Learned estimates of DFT results for real and hypothetical materials (not calculations)

According to ML-r2SCAN+D3, glassy As35Sb26Si10Te29 (remark: a learned potential made the glass) has a predicted Eg excluding tail states of 1.08 eV.
According to ML-r2SCAN meta-GGA, the YNi5–AlN(0001) interface has an interface energy of 1.72 J m-2.
At the ML-r2SCAN meta-GGA level, a neutral Y vacancy in Y6C2Bi3 (I4/mmm) (Y-rich) shows a ΔEf of 1.78 eV.
According to ML-r2SCAN+rVV10, orthorhombic TiSi(110) covered by hexagonal WB2(0001) (remark: this method failed a lab check) has a work of separation (WoS) of 4.17 J m-2.
According to ML-r2SCAN+rVV10, tetragonal AlInP2(001) [zincblende (100)] covered by trigonal La2O3(0001) (remark: this method failed a lab check) has a work of separation (WoS) of 0.96 J m-2.
According to ML-r2SCAN0, Na4CaY3AlTlO10 (P-1) has a formation energy of -2.74 eV atom⁻¹.
At the ML-r2SCAN+rVV10 level, the (310) face of monoclinic Nd2Er3Te6 (#12) shows an E_vac − EF of 3.29 eV.
At the ML-r2SCAN meta-GGA level, chalcopyrite MgSnP2 (remark: without LO-TO splitting) shows a highest optical phonon frequency at Γ of 363 cm-1.